Estimates for ideal, clean interfaces

| Crystal | Method | Remark | Work of separation per unit area [J m⁻²] |
|---|---|---|---|
| cubic vanadium nitride (100)/Chevrel-phase Mo₃Te₄ (011̄2) | estimated r2SCAN+rVV10 | - | 0.6 |
| MgCu2-type YNi₂ (111)/CsCl-type HoRh (110) | estimated r2SCAN+rVV10 | - | 2.7 |
| hexagonal ZrNi₃ (0001)/rhombohedral nickel carbide (011̄2) | estimated r2SCAN+rVV10 | - | 4.4 |
| P3121 Se(10-10) on Pbca HfO2(010) | estimated r2SCAN+rVV10 | - | 0.5 |
| tetragonal tantalum dioxide (110)/hexagonal boron nitride (0001) | estimated r2SCAN+rVV10 | this method failed a lab check: work of separation | 0.4 |
| orthorhombic diniobium carbide (100)/tetragonal Ta₃B₂ (100) | estimated r2SCAN+rVV10 | - | 4.7 |
| hexagonal hafnium (101̄0)/CuAu-I-type platinum manganese (110) | estimated r2SCAN+rVV10 | - | 4.3 |
| Cu3Au-type NbIr₃ (100)/hexagonal vanadium aluminum carbide (0001) | estimated r2SCAN+rVV10 | - | 6.2 |